Machine-learning estimates, not calculations

{"compound": "polar orthorhombic HfO2", "system": "B on Hf's site next to F on O's site", "method": "ML-HSE06", "remark": "shallow levels aren't counted", "position of the +2/+1 level above the VBM [eV]": 0.68}